{"formula": "AlC₅OSc₆", "sg": "Pmm2", "xc": "ML-r²SCAN", "ωp [eV]": 2.77}
{"formula": "MgIn₂Se₄ (magnesium indium selenide)", "sg": "I-4", "xc": "ML-r²SCAN", "optical dielectric constant": 5.90}
{"formula": "CoIrRu", "sg": "Imm2", "xc": "ML-r²SCAN", "ωp [eV]": 5.09}
{"formula": "Ni₂Sn₄Sr₃", "sg": "Pbca", "xc": "ML-r²SCAN", "estimated energy band gap [eV]": 0.00}
{"formula": "rhombohedral Bi₃Se₄(0001) on cubic Li₂AgSb(100)", "xc": "ML-r²SCAN+rVV10 with HSE06 band edges", "remark": "this method failed a lab check", "n-type SBH [eV]": 1.18}
{"formula": "Ba₃₁Ga₂Pt₄Zn", "sg": "P-1", "xc": "ML-r²SCAN", "ωp [eV]": 1.03}
{"formula": "(102) As₄Nb₆O₁₂Se₆Si₉ surface", "sg": "C2/m", "xc": "ML-r²SCAN+rVV10", "ionisation energy [eV]": 4.83}
{"formula": "AlGaMgO₄", "sg": "P4/mnc", "xc": "ML-r²SCAN+rVV10", "conduction-band effective mass [m_e]": 0.36}
{"formula": "La₃Se₄ deposited on N-terminated diamond(100)", "xc": "ML-r²SCAN with HSE06 band edges", "remark": "this method failed a lab check", "n-type SBH [eV]": 3.38}
{"formula": "Ag(001) deposited on rutile-type MgF₂(110)", "xc": "ML-r²SCAN+rVV10 with HSE06 band edges", "n-type SBH [eV]": 2.63}
{"formula": "(103) Mg₆SnZn surface", "sg": "P4/mmm", "xc": "ML-BEEF-vdW, on RPBE's structures", "BEEF-vdW adsorption energy of CO [eV]": -0.52}
{"formula": "Br₂CeCl₄Cs₂", "sg": "C2/m", "xc": "ML-r²SCAN+U", "estimated energy band gap [eV]": 1.80}